Within ML-r²SCAN, Zn4Ba3Ge2 in C2/m is found to have a predicted energy gap of 0.0 eV. CoMn5Hf6 in P4/mmm was studied in ML-r²SCAN, where its unscreened plasma frequency equals 3.5 eV. a-Si51N49 (mass density 2.384 g cm⁻³) was studied in ML-r2SCAN+rVV10 (remark: a learned potential made the glass), where its energy of formation from the elements equals -0.8 eV atom⁻¹. β-Al0.75In0.25GaO3/β-Al0.5In0.5GaO3, pseudomorphic on β-AlIn0.5Ga0.5O3(001) was studied in an ML model of a dielectric-dependent hybrid with spin–orbit coupling (remark: this method failed a lab check), where its conduction band offset E_c(β-Al0.5In0.5GaO3) − E_c(β-Al0.75In0.25GaO3) equals -0.4 eV.